Estimated by a model fitted to DFT

{"compound": "Im-3m Fe(110) on R-3m RbErS2(10-14)", "method": "surrogate r2SCAN+rVV10", "remark": "this method failed a lab check: work of separation", "work of interfacial separation [J m-2]": 1.43}
{"compound": "cubic NiSi2(111) on an orthorhombic Rb2Se3(110) substrate", "method": "surrogate r2SCAN+rVV10", "remark": "this method failed a lab check: work of separation", "work of interfacial separation [J m-2]": 0.6}
{"compound": "I4/m Ti5Se4(110) on Pnnm PtGe2(010)", "method": "surrogate r2SCAN+rVV10", "work of interfacial separation [J m-2]": 1.06}
{"compound": "hexagonal Sr(10-10) on a cubic PdAs2(111) substrate", "method": "surrogate r2SCAN+rVV10", "work of interfacial separation [J m-2]": 2.61}
{"compound": "orthorhombic Nb2B3(010) on a hexagonal Ti(10-10) substrate", "method": "surrogate r2SCAN+rVV10", "work of interfacial separation [J m-2]": 4.42}
{"compound": "I4/mmm ZrH2(101) on Fm-3m Tl2PtCl6(111)", "method": "surrogate r2SCAN+rVV10", "remark": "this method failed a lab check: work of separation", "work of interfacial separation [J m-2]": 1.41}
{"compound": "orthorhombic Ru5Si3(110) on an orthorhombic Ru2Si(100) substrate", "method": "surrogate r2SCAN+rVV10", "work of interfacial separation [J m-2]": 5.02}
{"compound": "tetragonal NbIr(110) on a cubic NaCl(100) substrate", "method": "surrogate r2SCAN+rVV10", "remark": "this method failed a lab check: work of separation", "work of interfacial separation [J m-2]": 0.99}
{"compound": "cubic PbTe(100) on a cubic CsPbF3(100) substrate", "method": "surrogate r2SCAN+rVV10", "work of interfacial separation [J m-2]": 0.41}
{"compound": "Fm-3m Yb(110) on Pnma IrSi(011)", "method": "surrogate r2SCAN+rVV10", "work of interfacial separation [J m-2]": 2.89}
{"compound": "Pm-3m MgPd(110) on R-3c Al2O3(0001)", "method": "surrogate r2SCAN+rVV10", "remark": "this method failed a lab check: work of separation", "work of interfacial separation [J m-2]": 1.67}
{"compound": "rhombohedral KLaO2(0001) on an orthorhombic AlGaN2(110) [wurtzite (10-10)] substrate", "method": "surrogate r2SCAN+rVV10", "work of interfacial separation [J m-2]": 0.54}
{"compound": "monoclinic V2O5(001) on a cubic Li2S(111) substrate", "method": "surrogate r2SCAN+rVV10", "work of interfacial separation [J m-2]": 0.54}
{"compound": "tetragonal NbPd3(101) on a cubic MgRh2O4(110) substrate", "method": "surrogate r2SCAN+rVV10", "remark": "this method failed a lab check: work of separation", "work of interfacial separation [J m-2]": 4.67}
{"compound": "cubic VRh3(111) on a cubic GaP(110) substrate", "method": "surrogate r2SCAN+rVV10", "remark": "this method failed a lab check: work of separation", "work of interfacial separation [J m-2]": 2.94}
{"compound": "cubic Pd(111) on an orthorhombic Ru5Si3(100) substrate", "method": "surrogate r2SCAN+rVV10", "work of interfacial separation [J m-2]": 4.21}
{"compound": "hexagonal TaSi2(0001) on a cubic NaCl(100) substrate", "method": "surrogate r2SCAN+rVV10", "remark": "this method failed a lab check: work of separation", "work of interfacial separation [J m-2]": 0.68}
{"compound": "AgMg(110) on NiGe(210) (MnP structure)", "method": "surrogate r2SCAN+rVV10", "remark": "this method has passed no lab check, and failed one on pairs that react", "work of separation (WoS) [J m-2]": 2.09}
{"compound": "cubic ThGe(100) on a tetragonal TaTe4(100) substrate", "method": "surrogate r2SCAN+rVV10", "work of interfacial separation [J m-2]": 0.96}
{"compound": "orthorhombic TiB(001) on an orthorhombic SrSn(111) substrate", "method": "surrogate r2SCAN+rVV10", "work of interfacial separation [J m-2]": 2.28}
{"compound": "orthorhombic ScAlO3(100) on a trigonal AlAsO4(01-12) substrate", "method": "surrogate r2SCAN+rVV10", "work of interfacial separation [J m-2]": 1.79}
{"compound": "Pnma LaScO3(001) on P31c Ge3N4(10-10)", "method": "surrogate r2SCAN+rVV10", "work of interfacial separation [J m-2]": 2.28}
{"compound": "P6422 TaSi2(10-10) on Fm-3m CaTe(100)", "method": "surrogate r2SCAN+rVV10", "remark": "this method failed a lab check: work of separation", "work of interfacial separation [J m-2]": 1.04}
{"compound": "hexagonal Ti2AlC(0001) on a tetragonal SrZnF4(001) substrate", "method": "surrogate r2SCAN+rVV10", "remark": "this method failed a lab check: work of separation", "work of interfacial separation [J m-2]": 2.57}